# Predictions of a model fitted to DFT for real and hypothetical materials (not first-principles results)

ML-r2SCAN+rVV10 run on CaCdCl4 (P2/m), (001) surface finished: ionization potential = 8.30 eV
ML-r2SCAN+rVV10 run on glassy 45.3Ta2O5–43.4Nb2O5–11.3BaO (mol%) (remark: a learned potential made the glass) finished: density = 5.82 g/cm³
ML-r2SCAN+rVV10 run on film of LaS(100) on LaSn3(100) (remark: this method failed a lab check) finished: work of separation = 1.37 J/m²
ML-r2SCAN run on amorphous Si86Cd9Ta5 oxynitride with 27% N (remark: a learned potential made the glass) finished: formation energy = -2.27 eV/atom
ML-HSE06+D3 run on Bi4P2Te3 (P-3m1) finished: predicted band gap = 0.22 eV
ML-r2SCAN+rVV10 run on amorphous In77Sn18Si5 oxide (remark: a learned potential made the glass) finished: formation energy = -1.84 eV/atom
ML-r2SCAN with HSE06 band edges run on TiNi2Ga contact to diamond(111) (remark: this method failed a lab check) finished: electron barrier = 4.07 eV
ML-r2SCAN run on Ca2ZnAs2 (Cmc21) finished: mean lattice thermal conductivity with one isotope of each element at 300 K by the Boltzmann equation in r2SCAN = 2.36 W/(m K)
ML-r2SCAN+rVV10 run on bilayer YO3 (remark: this method failed a lab check) finished: work of separation = 0.422 J/m²
ML-r2SCAN run on Rb7GaSb2Se5S6(1 0 -2) slab (C2/c) finished: surface energy = 0.20 J/m²
ML-r2SCAN run on Sc6Rh8Pb3 (P3m1) finished: shear modulus = 55 GPa
ML-r2SCAN with HSE06 band edges run on ErPt3 contact to 3C-SiC(110) (remark: this method failed a lab check; 4f levels left out) finished: electron barrier = 0.64 eV
ML-r2SCAN run on In3Fe2H2O5F3(0 0 1) slab (F222) finished: ionization potential = 5.39 eV
ML-r2SCAN run on Sr5Pt2 (C2/c) finished: mean linear thermal expansion at 300 K = 15.0 ppm/K
ML-r2SCAN with HSE06's shift run on glassy Ge15Se74Te11 (remark: a learned potential made the glass; this method failed a lab check) finished: predicted Tauc gap = 1.39 eV
ML-r2SCAN run on GdSbON2 (Pna21), (100) surface finished: ionization potential = 4.93 eV
ML-r2SCAN and r2SCAN+rVV10 run on MgZn2BeS4 (Pc) finished: electronic permittivity = 4.85
ML-r2SCAN+rVV10 run on As2Te2S (R-3m), (0001) surface finished: surface energy = 0.18 J/m²
ML-HSE06+SOC run on Al0.9375Ga0.0625N/In0.3125Ga0.6875N on AlN(0001) (remark: this method failed a lab check) finished: hole barrier from the first layer into the second = -1.23 eV
ML-HSE06 run on KNaCaSnS4 (P2) finished: predicted band gap = 3.33 eV
ML-r2SCAN run on Rh8Ge(1 1 0) slab (I4/mmm) finished: work function = 4.91 eV
ML-HSE06+SOC run on In0.375Ga0.625As0.0625Sb0.9375/GaAs0.75Sb0.25 heterojunction on In0.375Al0.625Sb(001) (remark: this method failed a lab check) finished: electron barrier from the first layer into the second = -0.47 eV
ML-r2SCAN run on ZnAs2N4 (Fd-3m) finished: electronic permittivity by r2SCAN = 6.85
ML-HSE06 run on Zn2Al2PN5 (Pmmn) finished: predicted band gap = 3.76 eV